# Learned estimates of DFT results (not simulated directly)

We ran ML-r2SCAN on La2Al3Ge9PtAu12 (C2/m) and found that its interconnect figure of merit ρλ is 22 ×10⁻¹⁶ Ω m².
We ran ML-r2SCAN on MgPd4Ag (#12) and found that its interconnect figure of merit ρλ is 12 ×10⁻¹⁶ Ω m².
When La3ScF (#221) is calculated with ML-r²SCAN+rVV10, the interconnect figure of merit ρλ is 15 ×10⁻¹⁶ Ω m².
We ran ML-r²SCAN+rVV10 on GaSb2Te4 (#55) and found that its interconnect figure of merit ρλ is 38 ×10⁻¹⁶ Ω m².
We ran ML-r2SCAN on SrCu9Al4 (#166) and found that its interconnect figure of merit ρλ is 14 ×10⁻¹⁶ Ω m².
We ran ML-r2SCAN on La18EuAg21Pd (#162) and found that its interconnect figure of merit ρλ is 24 ×10⁻¹⁶ Ω m².
We ran ML-r2SCAN on Ca11Er14Mg2Zn3Pt42 (#8) and found that its interconnect figure of merit ρλ is 28 ×10⁻¹⁶ Ω m².
When MgPd12Ga3 (#123) is calculated with ML-r2SCAN, the interconnect figure of merit ρλ is 11 ×10⁻¹⁶ Ω m².
When ScMn5FeGeTe9 (#65) is calculated with ML-r²SCAN+rVV10, the interconnect figure of merit ρλ is 120 ×10⁻¹⁶ Ω m².
We ran ML-r2SCAN on ordered Ba0.5Ca0.5ZnIn (#164) and found that its interconnect figure of merit ρλ is 26 ×10⁻¹⁶ Ω m².
When Nb4W2Zn3C3 (#15) is calculated with ML-r2SCAN, the interconnect figure of merit ρλ is 24 ×10⁻¹⁶ Ω m².
When SrPd2InSn (#11) is calculated with ML-r2SCAN, the interconnect figure of merit ρλ is 15 ×10⁻¹⁶ Ω m².